AlAs/GaAs0.625Sb0.375 on GaSb(110) | ML-HSE06 + SOC (remark: this method failed a lab check) | conduction band offset ΔEc (positive if lower in AlAs) -0.53 eV
P2O5 [Pmmn] | ML-HSE06 | low-frequency dielectric constant 5.88
V6Al2C [Immm], V and C on each other's sites, charge: 0 | ML-r²SCAN | antisite pair formation energy (nearby sites) 3.52 eV
cubic AlSb(111)A/rhombohedral RbSmO2(10-11) interface | ML-r²SCAN+rVV10 with HSE06 band edges (remark: 4f levels left out) | valence band offset ΔEv (positive if lower in RbSmO2) 3.15 eV
TaPt7 [Fm-3m] | ML-r²SCAN, quasi-harmonic to first order | r²SCAN orientation-averaged coefficient of linear thermal expansion at 300 K 9.0 ×10⁻⁶ K⁻¹
C24H28B2CaP16O2 [P-1] | ML-HSE06 | predicted Eg 3.38 eV
Ti [Fm-3m], dilute Bi solute | ML-r²SCAN | solution energy relative to the elemental solute -0.53 eV
CeHf3O8(10-14) surface [R-3m] | ML-r²SCAN | IP 6.69 eV
ScPd5S(100) surface [P4/mmm] | ML-r²SCAN | surface energy per unit area 1.31 J/m2
amorphous Si64Al29B7 oxynitride with 42% N | ML-r²SCAN+rVV10 (remark: a learned potential made the glass) | density ρ 2.77 g/cm^3
P21/m MoTe2(001) on I-42d CdSnAs2(110) | ML-r²SCAN+rVV10 (remark: this method failed a lab check) | work of separation 0.27 J/m2
amorphous Si20Sb52S28 | ML-r²SCAN+rVV10 (remark: a learned potential made the glass) | density ρ 4.30 g/cm^3
RbEuIrH6 [F-43m] | ML-r²SCAN | K0 35.3 GPa
largely disordered WRu–amorphous ZrO2 interface | ML-r²SCAN (remark: a learned potential made the glass) | rigid work of separation 3.10 J/m2
amorphous Zr86Lu14 oxynitride with 40% N | ML-r²SCAN+rVV10 (remark: a learned potential made the glass) | density ρ 6.12 g/cm^3
InAs/In0.8125Al0.1875As0.5625P0.4375 heterostructure on AlSb(001) | ML-HSE06 + SOC (remark: this method failed a lab check) | valence band offset ΔEv (positive if lower in In0.8125Al0.1875As0.5625P0.4375) 0.10 eV
melt-quenched amorphous P0.73Ba0.21Al0.06O1.793N0.222 | ML-r²SCAN+rVV10 (remark: a learned potential made the glass) | density ρ 3.32 g/cm^3
GeSe2 [P42/nmc], nickel substitutional on germanium (NiGe) | ML-HSE06 (remark: further charges may be stable) | ε(+1/0) − Ev 0.01 eV
Ba4Pd2PtO10 [P21/c], interstitial H | ML-r²SCAN with HSE06 band edges (remark: further charges may be stable) | ε(+1/0) − Ev 1.70 eV
Zr2MoO7 [P21/c] | ML-HSE06 | predicted Eg 3.99 eV
Cu2CdGeS4(230) surface [Pmn21] | ML-r²SCAN | IP 5.13 eV
W(110) on MoB2(01−12) (rhombohedral MoB2 structure) | ML-r²SCAN+rVV10 (remark: this method failed a lab check) | work of separation 4.64 J/m2
cubic TbHg(110)/tetragonal Sn(101) interface | ML-r²SCAN+rVV10 (remark: this method failed a lab check) | work of separation 1.86 J/m2
a-Co57Y17B26 (at.%) | ML-r²SCAN (remark: a learned potential made the glass) | density ρ 6.87 g/cm^3